Machine-learning estimates, not calculations

estimated HSE06 run on SiO2 [P3221], interstitial strontium diffusion, α-quartz, charge +2 finished: migration barrier = 0.37 eV
ML-estimated r2SCAN run on SiC [P63mc], migration of interstitial He, 4H, charge +2 finished: migration enthalpy = 2.16 eV
surrogate r2SCAN meta-GGA run on fluorite-type CaF2 [Fm-3m, #225], vanadium interstitial migration, q = +2 finished: migration barrier = 2.45 eV
surrogate r2SCAN run on Ga2O3 [C2/m], C hopping via vacancies, β-phase, on O's site, paired with a vacancy of O, charge +2 finished: diffusion barrier = 2.39 eV